Properties predicted by machine learning for known or invented materials (not first-principles results)

crystal  method  remark  electron barrier from the first layer into the second [eV]
Ga$_{0.875}$In$_{0.125}$As/Ga$_{0.3125}$Al$_{0.6875}$P interface, coherently strained to (001)-oriented GaAs  ML-HSE06 + spin-orbit coupling  this method failed a lab check  -0.03
InAs/In$_{0.6875}$Al$_{0.3125}$P$_{0.5}$Sb$_{0.5}$ interface, coherently strained to (001)-oriented GaSb  ML-HSE06 + spin-orbit coupling  this method failed a lab check  0.89
Ga$_{0.3125}$Al$_{0.6875}$N/Zn$_{0.875}$Mg$_{0.125}$O interface, coherently strained to (0001)-oriented GaN  ML-HSE06 + spin-orbit coupling  this method failed a lab check  -1.06
Al0.0625Ga0.9375Sb/InAs on InP(001)  ML-HSE06 + spin-orbit coupling  this method failed a lab check  -1.04
CdSe$_{0.25}$S$_{0.75}$/Ga$_{0.125}$In$_{0.875}$P interface, coherently strained to (001)-oriented GaSb  ML-HSE06 + spin-orbit coupling  this method failed a lab check  0.07
In0.75Ga0.25As/Al0.6875Ga0.3125P on Al0.875Ga0.125As(001)  ML-HSE06 + spin-orbit coupling  this method failed a lab check  0.41
In$_{0.25}$Ga$_{0.75}$As$_{0.75}$Sb$_{0.25}$/Al$_{0.0625}$Ga$_{0.9375}$As$_{0.9375}$Sb$_{0.0625}$ interface, coherently strained to (110)-oriented In$_{0.9375}$Ga$_{0.0625}$P  ML-HSE06 + spin-orbit coupling  this method failed a lab check  -0.08
Mg$_{0.375}$Hg$_{0.625}$Te/Mg$_{0.1875}$Cd$_{0.8125}$Te interface, coherently strained to (001)-oriented CdTe  ML-HSE06 + spin-orbit coupling  this method failed a lab check  0.60